HgZnTeS(11-20) surface in R3m; ML-DFT-r2SCAN; surface energy σ 0.23 J m-2
FeNb2Se4 in C2/m; ML-DFT-r2SCAN; ω_p 1.51 eV
BLaMnTiO6 in P1; ML-r2SCAN+U; m_h 9.3 m_0
SrCaCu(PO4)2 in Cm; ML-r2SCAN+U, with HSE06's ε∞; low-frequency dielectric constant 8.4